Throughout this document, values are a machine-learned model's estimates of what the named functional would produce, not calculations or measurements. Some random noise has been added.

The predicted best-site segregation energy for an interstitial B atom at the junction of amorphous AlO1.29N0.14 and Si(001) (remark: an idealized interface; a learned potential made the glass), using ML-estimated r2SCAN, is -0.2 eV.
Going by ML-estimated r2SCAN, the segregation energy (final minus initial energy as the dopant leaves the semiconductor interior for the best interface site) for an interface between NbAu2 (relaxed from COD 1510446) and Si(111) containing substitutional Se (remark: an idealized interface) should be -1.2 eV.
System: Ge (Fd-3m) with S on the Ge sublattice sitting right next to Sn on a host lattice site; functional: ML-estimated HSE06; neutral-pair binding energy: 0.60 eV.
For the vacancy-centred SiV cluster in Ge (Fd-3m) after capturing the Cu_i defect, ML-estimated HSE06 gives the sequential binding energy (energy with which the preformed neutral cluster holds one further neutral interstitial) as 3.77 eV.
In the case of Rh(001) bonded to HfO2(-111) (baddeleyite structure) with an amount of Zr equivalent to 1/2 ML in between (remark: not checked against measurements), the separation energy per unit area (after relaxation, impurity kept on the side that minimizes the energy) from ML-estimated r2SCAN is 1.3 J/m2.
At the ML-estimated HSE06 level, the capture energy (drop in energy on adding one neutral interstitial to the neutral cluster) for interstitial Cl trapped by the vacancy-dopant cluster Te2V in germanium is 2.2 eV.
As for the In(101)/ZrO2(111) (baddeleyite structure) interface with 5.4 atoms of S per square nanometre (remark: this method failed a lab check: a work of adhesion's change between two substrates), the relaxed work of separation with ML-estimated r2SCAN+rVV10 comes out at about 0.7 J/m2.
Q: What is the ML-estimated r2SCAN film-substrate work of separation (including relaxation, with the impurity remaining on the surface where it is more stable) for the Pd(111)/rock salt-type BaO(001) stack with 7.5e14 atoms/cm² of N between the layers (remark: not checked against measurements)? A: 0.5 J/m2.
Method: ML-estimated HSE06; property: binding energy (energy released when two neutral defects form a neutral pair); structure: a complex of Ni at a site normally held by Mg and Te substituting for O at nearest-neighbour separation in MgO (Fm-3m); value: about 1.2 eV.
The entry for N occupying one O site directly beside one Se atom in place of a host O atom in β-Ga2O3 (remark: all defects neutral) records the ML-estimated HSE06 pair binding energy as -0.27 eV.
Method: ML-estimated r2SCAN; property: dopant segregation energy (positive if the dopant prefers the semiconductor interior to every interface site); structure: Bi on a host lattice site at the plane of contact between TiRh3 and SiGe(110) (remark: an idealized interface); value: -2.0 eV.
[ML-estimated HSE06] The pair dissociation energy (energy needed to split the neutral pair into isolated neutral defects) for the first-neighbour pair formed by the Bi-on-O substitution and interstitial Co in hexagonal La2O3 is 3.6 eV.
For a system consisting of Be substituting for Si where amorphous Ga2O3 meets Si3Ge(001) (remark: an idealized interface; a learned potential made the glass), the ML-estimated r2SCAN interface segregation energy (lowest-energy interface site minus semiconductor bulk site) is -0.3 eV.
In the ML-estimated r2SCAN description of an interstitial Cl atom at the interface between WSi2 and Ge(110) (remark: an idealized interface), the interfacial segregation energy (energy at the preferred interface site, taking the semiconductor interior as zero) is -2.4 eV.
The value we adopt for the ML-estimated r2SCAN+rVV10 relaxed film-substrate work of separation of Pt(001) on delafossite-type PtCoO2(11-20) with S at a coverage of 0.82 ML between them (remark: this method has passed no lab check, and failed one on pairs that react) is 1.8 J/m².
We consider the ErBi (relaxed from COD 1539423)/Si(111) interface with Ga on the Si sublattice (remark: an idealized interface), for which the ML-estimated r2SCAN best-site segregation energy is -1.0 eV.
Using ML-estimated r2SCAN, we find that the solute segregation energy (energy with the dopant at its preferred interface site less that with it in the semiconductor) for a single Zr interstitial at the buried interface of Pd (fcc)-covered Si(110) (remark: an idealized interface) is about -2.98 eV.
ML-estimated HSE06 neutral-pair binding energy for the 1NN complex of interstitial C with the Mn_Ge substitutional defect in Ge: about 2.8 eV.
